Estimates, from a fitted model

ML-estimated elastic stiffness c_11 [Ag₀.₉₂Au₀.₀₈] = 136 GPa
ML-estimated elastic stiffness c_11 [EuNaGeF₅] = 105 GPa